Surrogate-model predictions

{"formula": "diamond (C)", "case": "(C(i) + Bi(C)) complex", "xc": "ML-predicted HSE06", "Eb for neutral defects (energy cost of separating the pair) [eV]": 3.56}
{"formula": "zinc-blende SiGe", "case": "(Na(i) + V(Si)) complex, ordered alloy structure", "xc": "surrogate HSE06", "Eb for V(Si)^{-2} + Na(i)^{+1} → (V(Si)–Na(i))^{-1} (energy cost of separating the pair) [eV]": 1.23}
{"formula": "rutile SnO2", "sg": "P4_2/mnm, no. 136", "case": "(Cr(i) + V(Sn)) complex", "xc": "surrogate HSE06", "remark": "shallow levels aren't counted", "(+1/0) charge transition level above the VBM [eV]": 1.4}
{"formula": "4H-SiC", "sg": "P6_3mc, no. 186", "case": "(Fe(C) + B(C)) complex", "xc": "surrogate HSE06", "Eb for B(C)^{-1} + Fe(C)^{-1} → (B(C)–Fe(C))^{-2} (energy cost of separating the pair) [eV]": -0.21}
{"formula": "hafnon (HfSiO4)", "case": "(W(Si) + B(Hf)) complex", "xc": "ML-estimated HSE06", "remark": "shallow levels aren't counted", "(−2/−3) charge transition level above the VBM [eV]": 6.18}
{"formula": "Si", "case": "V(Si)-mediated In(Si) diffusion, singly positive", "xc": "ML-HSE06", "migration barrier [eV]": 2.42}
{"formula": "β-Ga2O3", "sg": "C2/m", "case": "Ag on Ga's site next to interstitial Fe", "xc": "surrogate HSE06", "remark": "shallow levels aren't counted", "(0/−1) charge transition level below the CBM [eV]": 1.06}
{"formula": "rhombohedral TaLiO3", "case": "V(O)-mediated N(O) diffusion, singly negative", "xc": "estimated r²SCAN", "migration barrier [eV]": 3.76}
{"formula": "rutile (TiO2)", "case": "(C(i) + V(Ti)) complex", "xc": "ML-predicted HSE06", "remark": "shallow levels aren't counted", "(+4/0) charge transition level below the CBM [eV]": 2.65}
{"formula": "β-Si3N4", "sg": "P63/m", "case": "Nb on Si's site next to S on N's site", "xc": "ML-predicted HSE06", "Eb for Nb(Si)^{0} + S(N)^{+1} → (Nb(Si)–S(N))^{+1} (energy cost of separating the pair) [eV]": 0.61}
{"formula": "MgO", "case": "(Fe(Mg) + As(O)) complex", "xc": "ML-predicted HSE06", "Eb for As(O)^{+2} + Fe(Mg)^{+1} → (As(O)–Fe(Mg))^{+3} (energy cost of separating the pair) [eV]": 0.22}
{"formula": "monoclinic HfO2", "sg": "P21/c", "case": "Al on Hf's site next to a vacancy of Hf", "xc": "estimated HSE06", "Eb for Al(Hf)^{-1} + V(Hf)^{-2} → (Al(Hf)–V(Hf))^{-3} (energy cost of separating the pair) [eV]": 0.76}
{"formula": "quartz (SiO2)", "sg": "P3_221, no. 154", "case": "(P(Si) + Ag(Si)) complex", "xc": "estimated HSE06", "Eb for EF at the CBM (energy cost of separating the pair) [eV]": -0.39}
{"formula": "θ-Al2O3", "sg": "C2/m", "case": "C on O's site next to Ga on Al's site", "xc": "ML-HSE06", "Eb for C(O)^{-1} + Ga(Al)^{0} → (C(O)–Ga(Al))^{-1} (energy cost of separating the pair) [eV]": 0.39}
{"formula": "rhombohedral YOF", "case": "Cr hopping between interstitial positions, triply positive", "xc": "estimated HSE06", "migration barrier [eV]": 2.26}
{"formula": "Ge", "case": "(Fe(i) + Al(Ge)) complex", "xc": "ML-estimated HSE06", "Eb for neutral defects (energy cost of separating the pair) [eV]": 1.03}